Output of a DFT surrogate for real and hypothetical materials (not calculations)

Hf11 Sb5 Zn2 (I4/mcm, No. 140)
functional: ML-DFT (r2SCAN)
33 component of the elastic stiffness tensor in Voigt notation: 229 GPa

Sc2ReB3 (Cmcm)
functional: ML-DFT (r2SCAN)
33 component of the elastic stiffness tensor in Voigt notation: 397 GPa

Lu1 O1 Se2 Y1 (P4/nmm, No. 129)
functional: ML-r2SCAN+rVV10
33 component of the elastic stiffness tensor in Voigt notation: 95 GPa

Bi2ZnGeS6 (C2/m)
functional: ML-DFT (r2SCAN)
33 component of the elastic stiffness tensor in Voigt notation: 60 GPa

Al2 Ba1 Se1 Te4 (C2, No. 5)
functional: ML-r2SCAN+rVV10
33 component of the elastic stiffness tensor in Voigt notation: 41 GPa

MgGa3Co9Pb7 (Fmm2)
functional: ML-DFT (r2SCAN)
33 component of the elastic stiffness tensor in Voigt notation: 132 GPa

Cr1 Fe1 Te5 (Pnnm, No. 58)
functional: ML-r2SCAN+rVV10
33 component of the elastic stiffness tensor in Voigt notation: 78 GPa

B1 Cu1 Se4 Zn2 (P1, No. 1)
functional: ML-r2SCAN+rVV10 and r2SCAN
33 component of the elastic stiffness tensor in Voigt notation: 133 GPa

Au1 Nb5 Zn4 (P4/mmm, No. 123)
functional: ML-DFT (r2SCAN)
33 component of the elastic stiffness tensor in Voigt notation: 213 GPa

Co1 Se1 Si1 (Pca21, No. 29)
functional: ML-DFT (r2SCAN)
33 component of the elastic stiffness tensor in Voigt notation: 308 GPa

Bi2SeS2 (R-3m)
functional: ML-r2SCAN+rVV10
33 component of the elastic stiffness tensor in Voigt notation: 34 GPa

As1 Pd8 Si2 (C2/m, No. 12)
functional: ML-DFT (r2SCAN)
33 component of the elastic stiffness tensor in Voigt notation: 215 GPa

Ba1 Fe4 P13 Ta1 Zr1 (P4mm, No. 99)
functional: ML-DFT (r2SCAN)
33 component of the elastic stiffness tensor in Voigt notation: 260 GPa

C1 In2 (Pnnm, No. 58)
functional: ML-DFT (r2SCAN)
33 component of the elastic stiffness tensor in Voigt notation: 122 GPa

Mn3 Ru4 V1 (Pmmm, No. 47)
functional: ML-DFT (r2SCAN)
33 component of the elastic stiffness tensor in Voigt notation: 359 GPa

La3CoIn3Ge2 (P-62m)
functional: ML-DFT (r2SCAN)
33 component of the elastic stiffness tensor in Voigt notation: 132 GPa